Calculated results with some random noise added

{"compound": "α-Al2O3", "system": "Ca substituting for Al next to C substituting for Al", "method": "approximate HSE06", "remark": "the host may rearrange around C_Al–Ca_Al(+2)", "transition level above valence band (+2/+1) [eV]": 0.87}